Calculated results with some random noise added

{"formula": "HfO2", "sg": "Pca21", "case": "Si replacing a Hf atom next to substitutional Y on the Hf sublattice", "xc": "approximate HSE06", "transition level for 0/-1 relative to the VBM [eV]": 1.27}